crystal, symmetry, case, method, remark, result
InAlTeO6(10-11) surface, P321, -, ML-r2SCAN+rVV10, -, surface energy 1.7 J/m2
"interface of GaAsSb (Sb content 87.5%) with AlGaSb (Al content 25%), (001) orientation, at the in-plane lattice constant of GaAs0.375P0.625", -, -, ML-HSE06 with spin–orbit coupling, this method failed a lab check, electron barrier from the first layer into the second -0.1 eV
LiCu4As2(0001) surface, R-3m, -, an ML model of the study of adsorption in HSE06 (starting from r2SCAN's structures), -, adsorption energy of OH by HSE06 0.3 eV
PaO2Br, Cmcm, -, ML-DFT-HSE06, -, estimated band gap 3.8 eV
SrLu2NiO5, P2_1/c, -, ML-DFT-r2SCAN, -, electronic permittivity by r2SCAN 4.4
hexagonal copper scandium oxide (11-20)/cubic indium phosphide (110) junction, -, -, ML-r2SCAN+rVV10, this method failed a lab check, work of separation 0.8 J/m²
Li3Pr3W2O12, Ccce, -, ML-DFT-HSE06, 4f levels left out, estimated band gap 4.6 eV
BaLaCuTe3, P2_1/m, temperature: 300, ML-r2SCAN+rVV10, -, mean lattice thermal conductivity with one isotope of each element at 300 K by the Boltzmann equation in r2SCAN 1.4 W/(m K)
1L-WS2 contacted by niobium carbide (100), -, -, ML-r2SCAN+rVV10 with HSE06 band edges, this method failed a lab check, electron barrier 0.2 eV
Fr2LaNaCl6, Fm-3m, -, ML-DFT-HSE06, -, estimated band gap 6.5 eV
SnGeO4, I41md, F on O's site, ML-DFT-HSE06, further charges may be stable, transition level above valence band (+1/0) 3.1 eV
La2Eu4AsF12, Fmm2, -, ML-DFT-HSE06, -, estimated band gap 1.4 eV
Mg3Al8Si3P14, P1, -, ML-DFT-HSE06, -, estimated band gap 2.4 eV
Ca2Zn3Ge, P-6m2, -, ML-r2SCAN+rVV10, -, energy of formation -0.4 eV/atom
Li7Zn4InSi4S16, P2, -, ML-DFT-r2SCAN, without LO-TO splitting, top optical phonon 573 cm-1
In0.625Ga0.375As0.5625Sb0.4375/In0.3125Ga0.6875As0.0625Sb0.9375 on In0.875Al0.125As(001), -, -, ML-HSE06 with spin–orbit coupling, this method failed a lab check, hole barrier from the first layer into the second -0.3 eV
Sr8Zn7SnO16, Cm, -, ML-r2SCANh, -, energy of formation -2.3 eV/atom
sodium monophosphide, P2_12_12_1, T = 300 K, ML-DFT-r2SCAN, -, isotopically pure lattice thermal conductivity 1.0 W/(m K)
a-Hf0.92B0.08O1.96, -, -, ML-r2SCAN+rVV10, a learned potential made the glass, formation energy -3.7 eV/atom
Li2Ti6GeSe29, P21/m, -, ML-r2SCAN+rVV10, -, estimated band gap 0.4 eV
elemental tin, Fd-3m, dilute Ru impurity, ML-DFT-r2SCAN, -, heat of solution from its element 2.1 eV
Ag5PdF8, I-4, -, ML-DFT-r2SCAN, -, hole mass 6 m_e
N38H38O2, P-1, -, ML-r2SCAN+rVV10, -, hole mass 15 m_e
Nb3W on amorphous SiO2, -, -, ML-DFT-r2SCAN, a learned potential made the glass, unrelaxed work of separation 2.3 J/m²
ordered Na0.25Li0.75MgSb, P-43m, -, ML-r2SCANh, without LO-TO splitting, top optical phonon 318 cm-1
In2Se2S, I41md, "N on Se's site, in the growth that favours it most", ML-r2SCAN+rVV10 with HSE06 band edges, further charges may be stable, formation energy with Fermi level in mid gap 2.9 eV
Y3N2, R-3m, (01-15) surface, ML-r2SCAN+rVV10, -, work function 2.6 eV
SrLu2S4, Cmcm, -, ML-r2SCAN+rVV10, -, mean electron mass 0.5 m_e
a-Ag9As60Se31, -, -, ML-r2SCAN+rVV10, a learned potential made the glass, Young's modulus 28 GPa
a-Hf0.9Mg0.1O1.9/1L-MoSe2 interface, -, -, ML-r2SCAN with hybrid band edges, a learned potential made the glass; this method failed a lab check, electron barrier 2.1 eV
nickel orthotitanate, Cmmm, -, ML-DFT-HSE06, -, energy of formation -2.1 eV/atom
ordered Mg0.5Zn0.5Se, P-4m2, -, ML-HSEsol, -, static permittivity 8